Estimates, from a fitted model

# ML-estimated ΔH_f [eV/atom]; ML-estimated elastic modulus [gigapascals]; ML-estimated mean atomic volume [Å³]
TaSi: -0.51 295 15.13
ZnSrBr4 (I41/a): -1.79 26.4 31.2
Ca15Si4: -0.33 36.9 34.0
PbIn2F8: -2.61 70 13.39
Sn2C2: 0.49 226 15.80
Re2AgS5Se: -0.43 72 18.92
Sr0.98Ba0.02AgAs: -0.83 82 24.8
PdSi2: -0.33 129 15.36
Co2Cd5 (P63/mmc): 0.07 94 17.91
LiFe3Cl7: -1.32 29.9 21.2
CdLi2Cl4: -1.78 30.6 21.6
Ge4Au3: -0.01 77 18.78
Ba4N3: -0.68 36.1 27.0
SbTeCl: -0.45 30.8 30.3
K2Zn (P63/mmc): 0.04 6.5 47.7
Ge4O: -0.41 70 20.3